- Cu8GeS6 (space group Pmn21, No. 31), Mg at the Cu position: ML-HSE06 (remark: further charges may be stable) acceptor ionization energy (1−/0) 1.61 eV
- SiO2 (space group I-42d, No. 122), F at the O position: ML-HSE06 (remark: further charges may be stable) acceptor ionization energy (1−/0) 5.55 eV